Surrogate-model predictions

diamond cubic Si, Pd–Sn defect pair (PdSi–SnSi) by ML-predicted HSE06 (remark: shallow levels aren't counted) -> charge-state transition level (+/0) referenced to the VBM 0.36 eV
zinc blende GaP (space group F-43m), C–F defect pair (CP–FP) by surrogate HSE06 (remark: shallow levels aren't counted) -> charge-state transition level (0/-) referenced to the VBM 1.43 eV